Surrogate-model predictions

sinoite (Si2N2O), complex of carbon on the silicon site and calcium in place of one silicon atom by estimated HSE06 → binding energy (positive if they attract) (between neutral defects) 1.45 eV
SiO2, +1 state of the F interstitial, α-quartz by estimated r2SCAN → diffusion barrier 1.09 eV
silicon, substitutional P on the Si sublattice next to an extra, interstitial Si atom by surrogate HSE06 → binding energy (positive if they attract) (between neutral defects) 1.24 eV
wurtzite GaN [P63mc], nearest-neighbor pair of strontium substituting for gallium and germanium at a gallium site by surrogate HSE06 → charge-conserving binding energy for Ge_Ga(+1) + Sr_Ga(-1) → Ge_Ga–Sr_Ga(0) 0.55 eV
rhombohedral LaAlO3, N_i interstitial beside Se replacing an O atom by ML-HSE06 (remark: shallow levels aren't counted) → thermodynamic charge transition level (+5/+4) from the valence band 0.47 eV
wurtzite AlN, Zr at an Al site beside an As_N substitution by estimated HSE06 → binding energy of the neutral pair 0.41 eV
rock-salt TiC, C-site Mg with an adjacent C vacancy by ML-predicted r2SCAN → rate-limiting migration barrier 4.98 eV
monoclinic HfO2, nearest-neighbor pair of a H_i interstitial and Si replacing an O atom by ML-estimated HSE06 (remark: shallow levels aren't counted) → thermodynamic +3/+1 level above the valence band 2.58 eV
GeO2 [P3121], B(i)^-1, α-quartz by surrogate HSE06 → migration barrier 2.08 eV
zinc-blende GaAs, Cu on the Ga site paired with Ta on the Ga site by ML-HSE06 → binding energy (positive if they attract) (Cu_Ga(-2) + Ta_Ga(+2) → Cu_Ga–Ta_Ga(0)) 1.13 eV
wurtzite ZnO, Ga on O's site next to Te on O's site by ML-HSE06 (remark: shallow levels aren't counted) → E(+1/-1) − E_VBM 1.9 eV
MgO [Fm-3m], nearest-neighbour pair of Lu at a site normally held by Mg and the Mg monovacancy by estimated HSE06 (remark: shallow levels aren't counted) → position of the +1/0 level above the VBM 0.41 eV
monoclinic ZrO2, complex of substitutional Mo on the Zr sublattice and a Na atom at an interstitial site by estimated HSE06 → complex binding energy for total charge -2 0.45 eV
4H-SiC, -1 state of vacancy-mediated F_C (V_C partner) by ML-r2SCAN → hopping barrier for long-range diffusion 3.7 eV
zircon-type HfSiO4, interstitial vanadium diffusion, 5+ charge state by ML-predicted DFT (r2SCAN) → migration barrier 1.12 eV
α-Al2O3, nearest-neighbor pair of interstitial K and Zr on the Al site by estimated HSE06 → neutral complex dissociation energy 1.88 eV
zinc-blende ZnS, Zr interstitial carrying total charge +4 by estimated r2SCAN → activation energy for migration 1.77 eV
HfZrO4 [Pc], Li on Hf's site next to Si on Hf's site, an ordered alloy by estimated HSE06 (remark: shallow levels aren't counted) → thermodynamic -3/-5 level above the valence band 5.52 eV
BAs [F-43m], Cu_B bound to a nearest-neighbour B vacancy [+1], zinc-blende by estimated r2SCAN → migration barrier 3.04 eV
tetragonal SrTiO3, Al_Ti-P_O complex by ML-estimated HSE06 → binding energy (positive if they attract) (Al_Ti(-1) + P_O(+5) → Al_Ti–P_O(+4)) 1.11 eV
ZrSiO4 [I41/amd], first-neighbour pair formed by an extra H atom between lattice sites and one Y atom in place of a host Si atom by estimated HSE06 → fixed-charge binding energy (q = -2) 0 eV
zinc-blende Si0.5Ge0.5, complex of an oxygen interstitial defect and a vanadium atom occupying a germanium lattice site, modeled as an ordered alloy by estimated HSE06 hybrid DFT → binding energy (positive if they attract) (between neutral defects) 0.67 eV
ZrN [Fm-3m], Pd_Zr–V_Zr pair, rock-salt by estimated r2SCAN → migration barrier 3.09 eV
BeO [P63mc], Pt migration by the interstitial mechanism, wurtzite, charge +2 by surrogate HSE06 → rate-limiting migration barrier 1.71 eV